Rough figures, taken from calculations and perturbed at random

When a Cl–Ta defect pair (ClO–TaZr) in monoclinic ZrO₂ is calculated with approximate HSE06 hybrid DFT, the transition level above valence band (+1/0) is 4.63 eV.

We ran approximate HSE06 hybrid DFT on Y on Al's site next to a vacancy of O in alpha-Al2O3 [R-3c] (remark: a lower state of Y_Al–v_O(+3) may be missing) and found that its transition level above valence band (+3/+2) is 0.35 eV.

We ran approximate HSE06 hybrid DFT on a Be–vacancy defect pair (BeB–VB) in cubic BN (remark: Be_B–v_B(-3) may not be converged; Be_B–v_B can rearrange into a lower defect) and found that its transition level above valence band (-2/-3) is 3.17 eV.

We ran approximate HSE06 hybrid DFT on a Sr–H defect pair (Sr_{Hf}–Hᵢ) in ferroelectric orthorhombic HfO₂ (remark: the host may rearrange around Sr_Hf–H_i(+1)) and found that its transition level above valence band (+1/-1) is 1.27 eV.